Machine-learning estimates, not calculations

Formula; Method; Remark; Work of separation [J m-2]
Fm3̄m thorium mononitride (100)/Fm3̄m platinum(100) interface; estimated r²SCAN+rVV10; -; 4.14
P6₃/mmc holmium(101̄1)/Pm3̄m YbIn(110) interface; estimated r²SCAN+rVV10; -; 2.07
Pnma iridium monosilicide (010)/Cmcm Y₃Ge₄(001) interface; estimated r²SCAN+rVV10; -; 2.6
Pnma PtSi(101) on Cmcm TaB(010); estimated r²SCAN+rVV10; -; 4.57
Pm3̄m CsHgF₃(100)/I4/mmm Ca₄Sb₂O(001) interface; estimated r²SCAN+rVV10; -; 2.39
C2/c neodymium niobate (221̄)/P3̄m1 praseodymium(III) oxide (0001) interface; estimated r²SCAN+rVV10; -; 1.82
beryllium(0001) in contact with niobium carbide (001); estimated r²SCAN+rVV10; this method has passed no lab check, and failed one on pairs that react; 2.14
Fd3̄m LaPt₂(111)/Cmce potassium peroxide (111) interface; estimated r²SCAN+rVV10; this method failed a lab check: work of separation; 0.97
aluminum(001) in contact with B-terminated scandium diboride (0001); estimated r²SCAN+rVV10; this method has passed no lab check, and failed one on pairs that react; 3.94
Pm3̄m LaMg(110)/Fm3̄m titanium nitride (100) interface; estimated r²SCAN+rVV10; -; 1.63
Pm3̄m TiRu(110)/P6₃mc cadmium selenide (0001)A interface; estimated r²SCAN+rVV10; this method failed a lab check: work of separation; 1.93
Ag(111) on BeO(10−10) (wurtzite structure); estimated r²SCAN+rVV10; this method failed a lab check: a work of adhesion's change between two substrates; 0.56